Estimates from a network trained on simulations for real and hypothetical materials (not calculations)

non-crystalline Ga17Sb21S62 by an ML model of a learned potential => specific mass 3.74 g/cm^3
amorphous Zr55Ti45 oxide by ML-r2SCAN with HSE06's shift (remark: a learned potential made the glass; this method failed a lab check) => predicted optical band gap E_g from the Tauc plot 4.25 eV
In0.0625Ga0.9375As/Si on In0.375Al0.625As(001) by ML-HSE06 + spin-orbit coupling (remark: this method failed a lab check) => conduction band discontinuity ΔE_c (positive if higher in Si) -0.42 eV
Ca3Cu(C6H4O3Sb)4·4H2O (P1) by ML-r²SCAN => r2SCAN-calculated ε_inf 3.15